To the reader: each result here is what a machine-learned model estimates the named functional would give, not a calculation or measurement. Some random noise has been added.

When the Co-on-Ge substitution as a nearest neighbour of a single Al atom replacing Ge in germanium is treated with surrogate HSE06, the binding energy (neutral pair relative to its separate neutral parts, positive if bound) is about 0.25 eV.
In the case of the nearest-neighbour configuration of one Mn atom in an interstitial position and interstitial Na in silicon, the association energy (energy released on pairing, with all species neutral) from surrogate HSE06 is about 1.21 eV.
Surrogate HSE06 puts the pairing energy (isolated neutral defects minus neutral pair, positive if bound) for an extra Pt atom between lattice sites paired with Zn at a site normally held by Si at nearest-neighbour distance in SiGe, ordered as zinc blende (the real alloy is random) at 1.22 eV.
For the neutral-state binding energy for the nearest-neighbour pair of one W atom in place of a host Si atom and one Y atom in place of a host Si atom in SiGe, the surrogate HSE06 value is 0.9 eV.
The value we adopt for the surrogate HSE06 defect-pair binding energy of Mn substituting for Si paired with an extra Na atom between lattice sites at nearest-neighbour distance in Si (Fd-3m) (remark: all defects neutral) is about 1.7 eV.
Surrogate HSE06 | the complex formed when an interstitial Ru atom joins the Si3V cluster in germanium | neutral-interstitial binding energy | about 4.9 eV
Result for interstitial O held at a single Se2V defect in silicon, surrogate HSE06 level, incremental binding energy (separate cluster and interstitial minus the combined complex, all neutral): 2.2 eV.
Surrogate HSE06 predicts the defect binding energy (pair and separate parts all uncharged, positive means bound) for SiGe, ordered as zinc blende (the real alloy is random) with interstitial Cu sitting right next to one C atom in place of a host Ge atom to be 0.4 eV.
Evaluating the overall binding energy for the MgSbV complex in silicon (remark: all defects neutral) with surrogate HSE06 gives 4.0 eV.
In the case of substitutional Ru on the Si site and one Cu atom in place of a host Ge atom in adjacent positions in the SiGe lattice, the pair binding energy (neutral charge states, negative if unbound) from surrogate HSE06 is 0.5 eV.
With the surrogate HSE06 functional, the binding energy (neutral pair relative to its separate neutral parts, positive if bound) for the Zr_i defect and one W atom in place of a host Si atom on neighbouring sites in Si works out to 2.5 eV.
